At the ML-r2SCAN+rVV10 level, ZnAl2Te3 (space group #12) (for T = 300 K) shows an isotopically pure lattice thermal conductivity of 5.5 W/(m K).

At the ML-DFT-r2SCAN level, the (10-11) surface of La5RhTe4 (space group R-3m) shows a work function of 3.09 eV.

At the ML-DFT-r2SCAN level, ZrGe2 on BeTe(110) shows an interface energy of 0.51 J/m².

According to ML-DFT-r2SCAN, amorphous Zr34La29Y27Hf10 oxide (remark: a learned potential made the glass) has a static dielectric constant of 22.8.

At the ML-DFT-r2SCAN level, Nd3Gd3V2O14 (space group P-6) (temperature: 300) shows a mean lattice thermal conductivity with one isotope of each element at 300 K by the Boltzmann equation in r2SCAN of 2.11 W/(m K).

At the ML-r2SCAN+rVV10 with HSE06 band edges level, a film of iridium(111) on potassium tantalate (110) (cubic perovskite type) shows an electron barrier of 0.14 eV.

At the ML-r2SCAN+rVV10 level, amorphous Fe56Al30B14 oxide (remark: a learned potential made the glass) shows a formation energy of -2.51 eV/atom.

At the ML-DFT-r2SCAN level, Pm2AlSi (space group #63) shows a bulk modulus of 68 GPa.